- CuAu(101) on BaWO4(001) (scheelite structure): ML-r2SCAN+rVV10 (remark: this method failed a lab check) work of adhesion (capped at twice the metal surface energy) 0.54 J/m²
- interface between Ag(111) and LiGaO₂(100): ML-r2SCAN+rVV10 (remark: this method failed a lab check) work of adhesion (capped at twice the metal surface energy) 1.29 J/m²
- interface between Ba(110) and SnO₂(110): ML-r2SCAN+rVV10 (remark: this method failed a lab check) work of adhesion (capped at twice the metal surface energy) 0.88 J/m²
- Ba(110) on TiC(001) (rock salt structure): ML-r2SCAN+rVV10 (remark: this method failed a lab check) work of adhesion (capped at twice the metal surface energy) 0.76 J/m²
- interface between Be(0001) and Ti-terminated Ti₃AlC₂(0001): ML-r2SCAN+rVV10 (remark: this method failed a lab check) work of adhesion (capped at twice the metal surface energy) 3.96 J/m²
- Zn(0001) on Zr-ended SrZrO3(010) (orthorhombic perovskite structure): ML-r2SCAN+rVV10 (remark: this method failed a lab check) work of adhesion (capped at twice the metal surface energy) 0.78 J/m²
- interface between TiAl(101) and C-terminated W₂C(110): ML-r2SCAN+rVV10 (remark: this method failed a lab check) work of adhesion (capped at twice the metal surface energy) 3.70 J/m²
- interface between Pt₃Sn(111) and WB(112): ML-r2SCAN+rVV10 (remark: this method failed a lab check) work of adhesion (capped at twice the metal surface energy) 3.36 J/m²
- Ga(010) on Ti-ended Ti3SiC2(0001) (312 MAX structure): ML-r2SCAN+rVV10 (remark: this method failed a lab check) work of adhesion (capped at twice the metal surface energy) 2.67 J/m²
- interface between Pd(001) and LaGaO₃(010): ML-r2SCAN+rVV10 (remark: this method failed a lab check) work of adhesion (capped at twice the metal surface energy) 2.07 J/m²
- interface between Ta(110) and SrMoO₄(001): ML-r2SCAN+rVV10 (remark: this method failed a lab check) work of adhesion (capped at twice the metal surface energy) 1.89 J/m²
- interface between Sb(0001) and Hf-terminated HfB₂(0001): ML-r2SCAN+rVV10 (remark: this method failed a lab check) work of adhesion (capped at twice the metal surface energy) 0.60 J/m²